A fitted model's guesses for known or invented materials (not calculations).

With ML-HSE06, we obtain for La₁₆Si₂GeH₁₇S₂O₃ (P1̄) an estimated bandgap of 0.0 eV.
With ML-r2SCAN+rVV10, we obtain for the Ru(112̄0)/1L-h-BN contact a work of separation without relaxation of 1.2 J/m2.